These calculated values have been blurred a little, so none is exact

Q: What does approximate HSE06 give for Mg on Si's site next to S on C's site in 4H-SiC (space group P63mc)?
A: The binding energy E$_b$ for Fermi energy at mid-gap (energy cost of separating the pair) is 2.33 eV.

Task: estimate the approximate HSE06 result for the niobium-hydrogen pair (Nb$_{\mathrm{Hf}}$–H$_{\mathrm{i}}$) in m-hafnium oxide.
Answer: binding energy E$_b$ for (Nb$_{\mathrm{Hf}}$–H$_{\mathrm{i}}$)$^{-1}$ formed from Nb$_{\mathrm{Hf}}^{0}$ + H$_{\mathrm{i}}^{-1}$ (energy cost of separating the pair) 0.66 eV

Task: estimate the approximate HSE06 result for the zirconium-vacancy pair (Zr$_{\mathrm{Si}}$–V$_{\mathrm{O}}$) in alpha-quartz silica (space group P3$_2$21, no. 154) (remark: Zr_Si–v_O(+2) may not be converged).
Answer: binding energy E$_b$ for (Zr$_{\mathrm{Si}}$–V$_{\mathrm{O}}$)$^{+2}$ formed from Zr$_{\mathrm{Si}}^{0}$ + V$_{\mathrm{O}}^{+2}$ (energy cost of separating the pair) 1.72 eV

Task: estimate the approximate HSE06 result for N on O's site next to N on O's site in α-Al2O3 (space group R-3c).
Answer: (-1/-2) defect level below the bottom of the conduction band 4.22 eV